# Estimates from a network trained on simulations for real and hypothetical materials

an ML model of the study of adsorption in HSE06 (starting from r2SCAN's structures) gives a (202̄1)-oriented surface of NiFe₅P₃ (space group P6̄m2, hexagonal) a HSE06 adsorption energy of Cl of -1.44 eV.